Machine-learning estimates.

ML-r2SCAN with HSE06 band edges gives Mo3P on AlN(0001) (remark: this method failed a lab check) an electron barrier of 2.27 eV. ML-r2SCAN with HSE06 band edges gives a Ti₂In₅/Si(100) stack (remark: this method failed a lab check) an electron barrier of 0.39 eV. ML-r2SCAN with HSE06 band edges predicts that an YZn₁₂/GaN(0001̄) stack (remark: this method failed a lab check) has an electron barrier of 1.27 eV. ML-r2SCAN with HSE06 band edges gives a Hf₂Pd/ZnO(0001̄) stack (remark: this method failed a lab check) an electron barrier of -0.11 eV. ML-r2SCAN with HSE06 band edges predicts that a ZrAs/AlAs(110) stack (remark: this method failed a lab check) has an electron barrier of 0.82 eV. ML-r2SCAN with HSE06 band edges gives a PdGa/GaN(0001) stack (remark: this method failed a lab check) an electron barrier of 1.16 eV. ML-r2SCAN with HSE06 band edges gives a LaRh₃/c-BN(110) stack (remark: this method failed a lab check) an electron barrier of 2.31 eV. ML-r2SCAN with HSE06 band edges gives a VSn₂/AlAs(001) stack (remark: this method failed a lab check) an electron barrier of 1.01 eV. ML-r2SCAN with HSE06 band edges gives a TaV₂/ZnO(0001) stack (remark: this method failed a lab check) an electron barrier of -0.64 eV. ML-r2SCAN with HSE06 band edges gives an YAs/AlGaN₂(101̄0) stack (remark: this method failed a lab check) an electron barrier of 1.91 eV. ML-r2SCAN with HSE06 band edges gives TiTe on 3C-SiC(110) (remark: this method failed a lab check) an electron barrier of 0.30 eV. ML-r2SCAN with HSE06 band edges gives a Ti₅Te₄/β-Ga₂O₃(2̄01) stack (remark: this method failed a lab check) an electron barrier of -0.29 eV. ML-r2SCAN with HSE06 band edges gives an Au/GaN(101̄0) stack (remark: this method failed a lab check) an electron barrier of 1.38 eV. ML-r2SCAN with HSE06 band edges gives La on GaN(0001) (remark: this method failed a lab check) an electron barrier of 0.54 eV. ML-r2SCAN with HSE06 band edges predicts that a MgCu₂/InAs(100) stack (remark: this method failed a lab check) has an electron barrier of -0.55 eV. ML-r2SCAN with HSE06 band edges predicts that a LaS/Si(110) stack (remark: this method failed a lab check) has an electron barrier of 0.68 eV.